At the ML-r2SCAN+rVV10 level, a-Sn0.42Zn0.3In0.28O1.56 (remark: a learned potential made the glass) shows an elastic modulus of 114 GPa.
According to ML-r²SCAN, Ni0.46W0.25Fe0.13B0.16 amorphous alloy (remark: a learned potential made the glass; the modulus is about 15% above a fully relaxed glass's) has an elastic modulus of 173 GPa.
At the ML-r²SCAN level, W0.66Ti0.08B0.26 amorphous alloy (remark: a learned potential made the glass; the modulus is about 15% above a fully relaxed glass's) shows an elastic modulus of 266 GPa.
According to ML-r2SCAN+rVV10, amorphous Hf41Si35Zr24 oxide (remark: a learned potential made the glass) has an elastic modulus of 108 GPa.
At the ML-r2SCAN+rVV10 level, amorphous Ni59Ta41 oxide (remark: a learned potential made the glass) shows an elastic modulus of 102 GPa.
According to ML-r2SCAN+rVV10, a-Si0.54Ge0.3Y0.16O1.92 (remark: a learned potential made the glass) has an elastic modulus of 65 GPa.
At the ML-r2SCAN+rVV10 level, amorphous Ta65In19Ga16 oxide (remark: a learned potential made the glass) shows an elastic modulus of 94 GPa.
According to ML-r2SCAN+rVV10, a-In0.47Ba0.42Sn0.11O1.345 (remark: a learned potential made the glass) has an elastic modulus of 62 GPa.